the Pt2Ga3/Si(100) interface was studied in ML-DFT-r2SCAN, where its interfacial energy σ equals 0.62 J/m^2.